Estimates for ideal, clean interfaces

When a Ce(111)/ζ-Fe2N-structured Mo2C(110) stack is calculated with estimated r2SCAN+rVV10 (remark: this method has passed no lab check, and failed one on pairs that react), the W_sep is 3.99 J/m2.
We ran estimated r2SCAN+rVV10 on the Ag2F(01-11)/V(110) interface and found that its W_sep is 3.54 J/m2.
We ran estimated r2SCAN+rVV10 on the TiB(101)/Cs2SnCl6(111) interface (remark: this method failed a lab check: work of separation) and found that its W_sep is 2.32 J/m2.
We ran estimated r2SCAN+rVV10 on a Ce(111)/MnP-structured PtSi(210) stack (remark: this method has passed no lab check, and failed one on pairs that react) and found that its W_sep is 3.11 J/m2.